Surrogate-model predictions

{"compound": "α-quartz GeO2", "space_group": "P3121", "system": "Sr on Ge's site next to a vacancy of O", "method": "ML-predicted HSE", "remark": "shallow levels aren't counted", "(-2/-1) charge transition level above the VBM [eV]": 4.23}
{"compound": "SnO", "space_group": "P4/nmm", "system": "Co migration by the interstitial mechanism, tetragonal, charge 0", "method": "ML-r²SCAN", "migration barrier [eV]": 0.5}
{"compound": "AlAs", "space_group": "F-43m", "system": "interstitial molybdenum diffusion, zinc-blende, q = +2", "method": "ML-HSE", "migration barrier [eV]": 1.36}
{"compound": "rock-salt MgO", "system": "phosphorus-gallium pair (P_{O}–Ga_{Mg})", "method": "ML-estimated HSE", "remark": "shallow levels aren't counted", "(+2/+4) charge transition level above the VBM [eV]": 0.72}
{"compound": "corundum (Al2O3)", "system": "iron-iron pair (Fe_{Al}–Fe_{Al})", "method": "surrogate HSE", "association energy (> 0 is attractive) for Fe_{Al}′ + Fe_{Al}′ -> (Fe_{Al}–Fe_{Al})′′ [eV]": -0.13}
{"compound": "ZnS", "space_group": "F-43m", "system": "interstitial ruthenium diffusion, zinc-blende, q = +3", "method": "ML-estimated HSE", "migration barrier [eV]": 1.23}
{"compound": "A-La2O3", "system": "cobalt-chlorine pair (Co_{i}–Cl_{i})", "method": "surrogate HSE", "association energy (> 0 is attractive) for Cl_{i}^{•} + Co_{i}^{•} -> (Cl_{i}–Co_{i})^{••} [eV]": 0.36}
{"compound": "Ga2O3", "space_group": "C2/m", "system": "interstitial boron diffusion, β-phase, q = -1", "method": "ML-estimated r²SCAN", "migration barrier [eV]": 1.7}